ML-HSE06 gives a N_Se center in Zn3BeSe4 in P-43m, No. 215 (remark: further charges may be stable) a trap level Et − Ev (0/-1) of 0.1 eV. ML-r2SCAN gives a neutral V_O center in CrO3 (chromium trioxide) in P4/ncc, No. 130 (oxygen-rich environment) an E_form of 1.5 eV. an ML model of a learned potential gives amorphous silicon-antimony-tellurium-selenium (8 at.% Si, 18 at.% Sb, 43 at.% Te and 31 at.% Se) a mass per unit volume of 5.1 g/cc. ML-r²SCAN+U and HSE06 predicts that La4Tc5Si4O22 in I-4 has a static k value of 17. an ML model of the study of adsorption in HSE06+D4 (starting from r²SCAN+rVV10's structures) gives the (11-20) surface of ScBiTe3 in R3m a ΔE_H* (HSE06+D4) of 0.3 eV. ML-r²SCAN+rVV10 gives WSi2(110)/CdCN2(01-12), coincidence cell 2 (remark: this method failed a lab check) a work of separation of 1.2 J m-2. ML-HSE06 gives BaSrCaIn6O12 in P-6, No. 174 a predicted band gap Eg of 3.6 eV. ML-HSE06 predicts that BaHfZrF11 in P-1, No. 2 has a predicted band gap Eg of 3.4 eV. ML-r2SCAN gives V3Ru2Rh in P4/mmm, No. 123 a predicted band gap Eg of 0.0 eV. ML-r2SCAN gives DyCuW2O8 in P2/c, No. 13 (remark: 4f levels left out) a predicted band gap Eg of 1.1 eV. ML-r²SCAN+U gives AgCuFe2O4 in P-6m2 an average electron effective mass of 3 m₀. ML-r²SCAN+rVV10 gives NH4PbCl3 in Pnma a mh* of 0.8 m₀. ML-r2SCAN predicts that RbCaVO4 in Cmcm (remark: without LO-TO splitting) has a maximum zone-center phonon frequency (no LO-TO splitting) of 905 cm⁻¹. ML-r2SCAN gives the (001) surface plane of C15H11BrN2O in P-1, No. 2 a surface energy of 0.0 J m-2. ML-r2SCAN gives the Al–Zn antisite pair in Zn2TiAl in Fm-3m, No. 225 (charge: 0) a swap energy ΔE_swap for two nearby atoms of 0.3 eV. ML-r2SCAN gives La2Mo4Pt3C3 in C2/c, No. 15 an intraband plasma frequency of 2.4 eV. ML-r²SCAN+rVV10 predicts that MgF2(101)/Cu(111), coincidence cell 2 (remark: this method failed a lab check) has a work of separation of 0.7 J m-2. ML-r²SCAN with hybrid band edges predicts that the a-Al0.6Be0.4O1.3/GaN interface (remark: a learned potential made the glass; this method failed a lab check) has an electron barrier from GaN into Al0.6Be0.4O1.3 of 2.8 eV. ML-r²SCAN+rVV10 gives ZnGaAlTeSe3 in P1 (remark: without LO-TO splitting) a maximum zone-center phonon frequency (no LO-TO splitting) of 353 cm⁻¹. ML-r²SCAN+rVV10 predicts that amorphous Al38.3Zr2.4O53.4N5.9 (remark: a learned potential made the glass) has a density (d) of 3.3 g/cc. ML-r²SCAN+rVV10 with HSE06 band edges gives the Cu(110)–monolayer PbI2 interface (remark: this method failed a lab check) an electron injection barrier of -0.2 eV. ML-r²SCAN and r²SCAN+rVV10 predicts that SnGe2O4 in C2/c has a static k value of 11. ML-r2SCAN predicts that the (001) surface plane of SrPd2Sn2 in P4/nmm, No. 129 has a work function of 2.9 eV. ML-r²SCAN+rVV10 gives amorphous germanium-antimony-tellurium (37 at.% Ge, 39 at.% Sb and 24 at.% Te) (remark: a learned potential made the glass) a density (d) of 5.8 g/cc. ML-r2SCAN predicts that Ca6Zr9Ni3Ge10 in I-42m, No. 121 has a predicted band gap Eg of 0.0 eV. ML-r²SCAN, quasi-harmonic to first order gives ScNiSb in F-43m, No. 216 a mean linear thermal expansion coefficient at 300 K from r2SCAN of 10 ×10⁻⁶ K⁻¹. ML-r²SCAN+rVV10 gives Na(110)/CuInSe2(110) (remark: this method failed a lab check) a work of separation of 1.0 J m-2. ML-r2SCAN gives Li3AuS2 in P21/m a mh* of 0.8 m₀. ML-r2SCAN gives CAsOF7 in P-1 a static k value of 3.7. ML-HSE06 predicts that amorphous germanium-silicon-selenium (21 at.% Ge, 13 at.% Si and 66 at.% Se) (remark: a learned potential made the glass) has a predicted band gap excluding tail states of 2.4 eV. ML-r2SCAN predicts that amorphous Fe36Zr36Si28 oxide (remark: a learned potential made the glass) has an ε(0) of 13. ML-r²SCAN+rVV10 gives amorphous Si-Na-P-Ge-O (cation ratio Si:Na:P:Ge = 55:24:15:6) (remark: a learned potential made the glass) a formation energy of -2.7 eV per atom.